Estimates, from a fitted model

For each compound: ML-estimated band gap [eV]; ML-estimated temperature of fusion [K]; ML-estimated Debye temperature [K]; ML-estimated thermal conductivity [W/(m K)]
Sn0.99Ti0.01Te | 0.22 1000 200 3.3
Rb2CCl6 | 5.03 590 150 0.63
Na2Ti2Hg3S8 | 2.09 920 180 0.68
CdBBrO2 | 4.19 1200 270 2.8
MgSe3Zn2 | 3.18 1500 260 4.1
Ta9NbO25 (I-4) | 4.04 1900 400 2.5
Mg2Ga2Se3S2 | 2.66 1300 260 3.4
BaNiSO | 1.03 1700 280 2.4
Rb3CdBr5 | 4.46 810 130 0.65
EuAlCuS3 | 2.28 1400 290 1.4
In0.6Ga0.4S | 1.96 1000 230 1.9
EuAgTeO4 (Pbcm) | 2.58 1200 250 1.6
KP2Au3O10 | 2.50 920 240 3.4
Na1.8Li0.2ZnGeO4 | 4.35 1400 400 3.4
Ba2Cd2B4O10 | 3.96 1400 310 2.4
Ca0.92Sr0.08GaRhO4 (Imma) | 2.23 1800 480 3.4
ScNaSi2C6O5 | 4.43 1300 490 4.8
Cs2NdCoBSe5 | 1.60 1200 160 0.75
ordered Mg0.5Zn0.5Se | 3.37 1500 260 5.0
Cr2Fe2O5 | 2.30 2000 500 5.3
KY(CrO4)2 | 2.50 1300 340 3.6
SmPd3O4 | 0.51 1800 360 5.6
In0.09B0.91N | 4.49 1700 920 21
KLa(TeO3)2 | 3.79 1200 260 1.3